crystal, space group, case, functional, remark, result
VAg2Ru4Au, I422, -, ML-r2SCAN, -, Drude plasma frequency 4.1 eV
Cs2Cd2InYTe6, C2, -, ML-r2SCAN, -, "Tr(κL)/3 of the isotopically pure material at 300 K (BTE, r2SCAN functional) 0.4 W m⁻¹ K⁻¹"
Ge3PbCl8, I4/mmm, -, ML-r2SCAN+rVV10, -, CBM effective mass 0.6 m0
Ca7Sb3O2, I4/mmm, -, ML-r2SCAN+rVV10, -, shear modulus 34 GPa
rhombohedral calcium aluminum cadmium oxide (CaAl4Cd4O10), "R3m, No. 160", -, ML-HSE06, -, estimated VBM–CBM gap 0.2 eV
Fm-3m Rb2TeCl6(100) on P2/c GdTaO4(001), -, -, ML-r2SCAN+rVV10 with HSE06 band edges, 4f levels left out, valence-band edge of Rb2TeCl6 above that of GdTaO4 1.0 eV
PdSbSe, P213, -, ML-r2SCAN, -, electrical resistivity at 300 K 40 micro-ohm cm
orthorhombic tin cobalt arsenide (Sn2CoAs), "Cmcm, No. 63", -, ML-r2SCAN, -, ΔEf 0.0 eV per atom
tetragonal hafnium cobalt silicide (Hf4CoSi), "P4/mcc, No. 124", -, ML-r2SCAN, -, estimated VBM–CBM gap 0.0 eV
tetragonal CaAuGa4 intermetallic, "I-4m2, No. 119", -, ML-r2SCAN, -, shear modulus 30 GPa
Nb3S5, P1, "neutral S vacancy, S-rich", ML-r2SCAN, -, formation energy 3.3 eV
amorphous Hf51Al43Si6 oxide, -, -, ML-r2SCAN+rVV10, a learned potential made the glass, modulus of elasticity in tension 149 GPa
Sr2Ni(BO3)2, C2/m, -, ML-r2SCAN+U, -, bulk modulus K 112 GPa
tetragonal strontium lutetium selenide (Sr3Lu2Se6), "I4/mmm, No. 139", "(001) slab, from the bulk band edges", ML-r2SCAN, -, ionization potential (IP) 4.9 eV
hexagonal cesium ruthenium oxide (CsRuO3), "P63/mmc, No. 194", -, "ML-HSE06, on the structure from r2SCAN", -, high-frequency dielectric constant 6.1
tetragonal GaIn2O11VZn4, "P4mm, No. 99", -, ML-r2SCAN+U, -, shear modulus 54 GPa
tetragonal gold vanadium antimonide (Au2VSb), "I4/mcm, No. 140", (101) slab, ML-RPBE, -, RPBE-calculated adsorption energy E_ads for OH -0.4 eV
Au (001)–M′-fergusonite-type YTaO4 (−111) interface, -, -, ML-r2SCAN+rVV10, this method failed a lab check, separation work 0.6 J m-2
"melt-quenched amorphous Zr–Si–Ba–O (20.4 at.% Zr, 9.5 at.% Si, 5.3 at.% Ba and 64.9 at.% O)", -, -, ML-r2SCAN, a learned potential made the glass, low-frequency dielectric constant 15
film of PtGe on ZnO (0001), -, -, ML-r2SCAN, -, interface energy 1.2 J m-2
LaPdAu3, I4/mmm, -, ML-r2SCAN, -, ΔEf -0.7 eV per atom
orthorhombic GeAsSe (001)/rhombohedral KNdTe2 (10-14), -, -, ML-r2SCAN+rVV10, this method failed a lab check, ideal work of separation (W_sep) 0.3 J m-2
orthorhombic copper silicide (CuSi), "Pnma, No. 62", -, "ML-r2SCAN, quasi-harmonic to first order", -, mean linear thermal expansion coefficient at 300 K from r2SCAN 13 ×10⁻⁶ K⁻¹
rhombohedral LaZrZn2Rh2 intermetallic, "R3m, No. 160", -, ML-PBEsol with spin–orbit coupling, -, electrical resistivity at 300 K 56 micro-ohm cm